# Output of a DFT surrogate for possibly hypothetical materials (not simulated directly)

BeP (Pbca) by ML-DFT (r2SCAN) → modulus of rigidity 79 GPa